Ca2Ge7O16 (space group R-3), Ca and Ge on each other's sites, charge: 0; ML-r2SCAN; energy cost of swapping two nearby atoms: 4.36 eV
(100)-oriented monoclinic Cr1 F6 Mn1 surface (space group C2/m), from the bulk band edges; ML-r2SCAN+U; E_vac − E_VBM: 8.14 eV
Cmcm VB(010) on P63/mmc MoS2(0001); ML-r2SCAN+rVV10 with HSE06 band edges (remark: this method failed a lab check); Schottky barrier height for electrons: 0.56 eV
InMoTe2Br (space group Pca21), at 300 K; ML-r2SCAN+rVV10; lattice thermal conductivity without isotope scattering: 2.15 W m⁻¹ K⁻¹
triclinic Ba2 Cr1 N3 (space group P-1); ML-r2SCAN (remark: without LO-TO splitting); highest Γ-point phonon frequency: 857 cm-1
(112)-oriented tetragonal In1 Pd7 Sb2 surface (space group I4/mmm); ML-r2SCAN; workfunction: 4.64 eV
(001)-oriented tetragonal Al3 Ga1 Na1 surface (space group I4mm); ML-r2SCAN; surface energy γ: 0.69 J/m^2
triclinic Ba1 O7 Sr1 V2 (space group P-1), vacancy-mediated Ba self-diffusion, ion charge: 2, path: the easiest; ML-r2SCAN on a learned potential's paths; migration barrier: 1.45 eV
amorphous Pb0.53Si0.29Hf0.18O1.47; ML-r2SCAN with HSE06's shift (remark: a learned potential made the glass; this method failed a lab check); predicted Tauc gap: 3.55 eV
tetragonal Bi3 Co2 Sb3 Zr10 (space group I4/mmm), single Co ↔ Sb site swap, charge: 0; ML-r2SCAN; energy cost of swapping two nearby atoms: 1.96 eV
(010)-oriented monoclinic Ca2 Ir1 Nb1 O6 surface (space group P21/c); ML-r2SCAN; E_vac − E_VBM: 4.72 eV
trigonal Ag3 Se3 Y1 (space group P-31m); ML-r2SCAN; ion-clamped dielectric constant (r²SCAN): 8.4
Ca5Ge2O8(CO3) (space group P21/c); ML-r2SCAN; effective mass of electrons: 0.55 mₑ
orthorhombic Mg1 Mn2 Se3 (space group Immm), I-for-Se substitution; an ML model of the study of a defect (r2SCAN, against HSE06's band edges, with one trapped carrier's self-interaction removed) (remark: further charges may be stable); defect formation energy (DFE) with E_F at the center of the band gap, under defect-favoring growth conditions: 0.96 eV
Hg2Co2O2(SO4)2·H2O (space group Pbcm); ML-r2SCAN+U; shear modulus G: 27.6 GPa
hexagonal ordered Mg1.5Cd1.5Rh (space group P-62m); ML-r2SCAN; B_0: 83 GPa